{"formula": "LaGaSe3", "sg": "R-3m", "xc": "ML-HSE06", "predicted band gap [eV]": 0.79}
{"formula": "SrGa2Al3TaO11", "sg": "P63mc", "xc": "ML-r2SCAN+U", "predicted band gap [eV]": 4.36}